Surrogate-model predictions

Task: estimate the ML-r2SCAN+rVV10 result for rhombohedral NaInS<sub>2</sub>(10-14) on orthorhombic PbZrO<sub>3</sub>(100).
Answer: work of separation 0.7 J m-2